Neural-network predictions for possibly hypothetical materials:

Compound, Symmetry, Method, Curie Weiss temperature [K]
NiCo3GaMg3Y4, #25, ML-DFT (r2SCAN), 394